Estimated by a model fitted to DFT

sinoite (Si2N2O), Hf on Si's site next to Se on N's site
functional: estimated HSE06
charge-conserving binding energy for Hf_Si(0) + Se_N(-1) → Hf_Si–Se_N(-1): 0.83 eV

monoclinic ZrO2, Ag on Zr's site next to a vacancy of O
functional: ML-HSE06
binding energy (positive if they attract) (Ag_Zr(-3) + v_O(+2) → Ag_Zr–v_O(-1)): 2.32 eV

monoclinic HfO2 (P21/c), complex of a Be_Hf substitution and an In atom occupying a Hf site
functional: surrogate HSE06
complex binding energy with E_F at mid-gap: -0.15 eV

wurtzite AlN, Ba_Al-Y_Al pair
functional: surrogate HSE06
binding energy (positive if they attract) (Ba_Al(-1) + Y_Al(0) → Ba_Al–Y_Al(-1)): 0.05 eV

zincite (ZnO), S at a site normally held by O as a nearest neighbour of Fe on the Zn sublattice
functional: ML-HSE06
binding energy (positive if they attract) (Fermi level at the conduction band's bottom): 0.12 eV

α-quartz SiO2, -2 state of the interstitial C atom
functional: surrogate r2SCAN
migration barrier: 1.73 eV

wurtzite GaN, carbon atom at an interstitial site beside magnesium at a gallium site
functional: ML-estimated HSE06
energy gain upon Mg_Ga(-1) + C_i(+2) → Mg_Ga–C_i(+1): 1.54 eV

C (Fd-3m), Zn migration by the interstitial mechanism, diamond-cubic, charge +1
functional: ML-estimated r2SCAN
long-range migration barrier: 0.55 eV

Hf0.5Zr0.5O2 in hafnia's polar orthorhombic form, with Hf and Zr in alternate (001) planes, In on Hf's site next to interstitial Co
functional: ML-predicted HSE06
remark: shallow levels aren't counted
position of the +3/+2 level above the VBM: 1.06 eV

bixbyite In2O3, V_O-F_i pair
functional: surrogate HSE06
neutral complex dissociation energy: 3.04 eV

TiC, Y_C bound to a nearest-neighbour C vacancy, rock-salt
functional: ML-r2SCAN
rate-limiting migration barrier: 4.78 eV

crystalline InGaZnO4, with Ga and Zn ordered in rows, Si on the Ga sublattice paired with a single O vacancy at nearest-neighbour distance
functional: estimated HSE06
stabilization energy of the pair in Si_Ga(+1) + v_O(0) → Si_Ga–v_O(+1): -0.43 eV

alpha-Al2O3 (R-3c), Hf_Al substitution paired with S in place of one O atom
functional: surrogate HSE06
binding energy of the complex formed via Hf_Al(0) + S_O(0) → Hf_Al–S_O(0): 0.36 eV

silicon (Si), As substitutional next to an interstitial vanadium atom
functional: ML-estimated HSE06
remark: shallow levels aren't counted
Ec − ε(+/2+): 0.6 eV

rutile GeO2, In substituting for Ge beside Hf in place of one Ge atom
functional: ML-estimated HSE06
binding energy, neutral complex from neutral partners: 0.1 eV

h-BN, In in place of one B atom beside a C_B substitution
functional: ML-estimated HSE06
remark: shallow levels aren't counted
0/-1 ionization level above the VBM: 4.61 eV

4H-SiC, substitutional Pd on the C sublattice next to an extra, interstitial N atom
functional: ML-predicted HSE06
binding energy (attraction positive) for Pd_C(+1) + N_i(+1) → Pd_C–N_i(+2): 1.11 eV

fcc Ag, He interstitial
functional: ML-predicted r2SCAN
migration barrier: 0.11 eV

SiGe, ordered as zinc blende (the real alloy is random), complex of N at a site normally held by Ge and one Cr atom in an interstitial position at nearest-neighbour separation
functional: ML-HSE06
binding energy (Fermi level at mid-gap): 1.46 eV

Y3Al5O12, +1 state of Ni interstitial, garnet
functional: ML-predicted r2SCAN
migration barrier: 0.5 eV

zinc-blende AlAs, vacant Al site and Mg on the Al sublattice side by side
functional: ML-HSE06
remark: shallow levels aren't counted
ε(-3/-4) referenced to the valence band edge: 1.96 eV

zinc-blende GaAs, nearest-neighbor pair of interstitial Li and Mn substituting for Ga
functional: ML-estimated HSE06
binding energy associated with Mn_Ga(-1) + Li_i(+1) → Mn_Ga–Li_i(0): 0.45 eV

Si3N4, interstitial Y atoms, q = +3, β-phase
functional: surrogate r2SCAN
migration barrier: 0.42 eV

HfSiO4, interstitially diffusing W with charge +3, zircon-type
functional: surrogate r2SCAN
migration energy: 1.11 eV